Within ML-r2SCAN+U and HSE06, MnPtO4 [P1, triclinic] is found to have a static dielectric constant ε0 of 16.1.

Within an ML model of a dielectric-dependent hybrid + SOC, Ba0.5Pb0.5HfO3/Sr0.5Pb0.5TiO3 on LaInO3(001) (remark: this method failed a lab check) is found to have a barrier height for electrons going from Ba0.5Pb0.5HfO3 to Sr0.5Pb0.5TiO3 of -1.40 eV.

Within ML-r2SCAN+rVV10, the (10-14) surface of Na3Ag3Sb2 [R-3m] is found to have a VBM depth below vacuum of 3.64 eV.

Within ML-DFT (r2SCAN), Sc3CoIr2 [Cmmm, orthorhombic] is found to have a predicted Eg of 0.00 eV.

Within an ML model of the study of adsorption in HSE06+D4 (starting from r2SCAN+rVV10's structures), the (211) MgFeGe4 surface [I4/mcm, tetragonal] is found to have a HSE06-D4 adsorption energy of CO of -1.45 eV.

Within ML-DFT (r2SCAN), Fe5Zn3Sb [I4/m, tetragonal] is found to have an incompressibility of 115 GPa.

Within ML-DFT (r2SCAN), the (11-20) Na2Ti(PO4)2 surface [P-3, trigonal] is found to have an E_ads of OH (r2SCAN) of 1.47 eV.

the ML PdSe2/Al(110) interface was studied in ML-r2SCAN+rVV10, where its unrelaxed work of separation W_sep equals 1.99 J m-2.

Within an ML model of a dielectric-dependent hybrid + SOC, the LaScO3/BaSnxGe1−xO3 (x = 0.5) heterojunction, coherently strained to (001)-oriented PbZr0.5Hf0.5O3 (remark: this method failed a lab check) is found to have a barrier height for holes going from LaScO3 to BaSn0.5Ge0.5O3 of 0.10 eV.

HfB2O5 [C2/c, monoclinic] was studied in ML-r2SCAN+U, where its predicted Eg equals 5.45 eV.

Within ML-DFT (r2SCAN), the (01-15) Y3MgTi10 surface [R3m, rhombohedral] is found to have a surface energy per unit area of 1.53 J m-2.

Within ML-r2SCAN+rVV10, Rh(111) on top of Ti-terminated Ti2GaC(0001) (211 MAX type) (remark: this method failed a lab check) is found to have an ideal work of separation of 6.19 J m-2.

Within ML-DFT (r2SCAN), Rb4GeSiO6 [Cm, monoclinic] is found to have an electron effective mass of 0.46 m0.

the ML SnS/Mo(110) interface was studied in ML-r2SCAN+rVV10, where its unrelaxed work of separation W_sep equals 3.93 J m-2.

Within ML-DFT (r2SCAN), LaIn2Cu [P4/mmm] is found to have a ΔEf of -0.40 eV/atom.

Within ML-RPBE, the (001) Ca2SiO4 surface [Pbca, orthorhombic] is found to have a ΔE_Cl (RPBE) of 0.16 eV.